Neural-network predictions (not simulated directly).

formula	symmetry	case	theory	remark	result
Mo2TiC2	Immm	-	ML-r2SCAN	-	unscreened Drude ħω_p 4.8 eV
NaHg2GaSe4	I-42m	-	ML-r2SCANh	-	cell volume per atom 28 Å3/atom
HfInNaF6	P-31c	-	ML-r2SCAN shifted to the HSE06 gap	-	Vd 29
LiYTi2O6	C2/c	-	ML-r2SCAN + spin-orbit coupling	-	energy separation of the spin-split conduction bands 0 meV
RhWCu2O8	C2/m	-	ML-r2SCAN	-	maximum local moment m_max 0.6 μB
V2BaF12	C2	-	ML-r2SCAN + spin-orbit coupling	-	energy separation of the spin-split conduction bands 0 meV
Au2CaGeSe3S	P1	-	ML-r2SCAN+rVV10 and r2SCAN	-	largest longitudinal piezoelectric stress constant 0.5 C/m²
a-Hf0.74Ta0.09Nb0.09In0.08O2.05	-	-	ML-r2SCAN+rVV10	a learned potential made the glass	cation coordination number (mean) 6.3
ordered InTe0.25Se0.75	P63mc	-	ML-r2SCAN+rVV10	-	predicted minimum direct band gap with spin-orbit coupling 0.6 eV
Sc6CO3N2	C2/m	-	ML-r2SCAN	-	average sound speed v_avg 6.4 km/s
BaZrO3	Pm-3m	Nb on Zr's site	ML-HSE06	further charges may be stable	transition level ε(+1/0) measured down from the CBM 0.9 eV
GaIr2Sc6	Immm	-	ML-r2SCAN	-	DOS at EF 0.8 per eV per atom
Sc4SnGe2	I-42d	-	ML-r2SCAN	-	atomization energy per atom 4.7 eV atom⁻¹
Cd4Ru6Ta	P-6m2	-	ML-r2SCAN	-	single-crystal elastic constant C11 269 GPa
Pt9VTi2	P4/mmm	-	ML-r2SCAN	-	cell volume per atom 15 Å3/atom
CoAl4Mn2N4	I4/mmm	-	ML-r2SCAN	-	DOS at EF 0.16 per eV per atom